crystal, space group, case, theory, remark, charge-state transition level (0/-) referenced to the VBM [eV]
trigonal calcium metaantimonate (CaSb2O6), No. 162, zirconium incorporated on the calcium sublattice (Zr_Ca), ML-DD-RSH-CAM, further charges may be stable, 6.54